Estimated by a model fitted to DFT

cubic SrCl2 (111) covered by trigonal Li2CeP2 (0001) by ML-r2SCAN+rVV10 -> work of separation 0.2 J/m²
Pm-3m CsPbCl3(100) on Pm-3m TlBr(100) by ML-r2SCAN+rVV10 -> work of separation 0.4 J/m²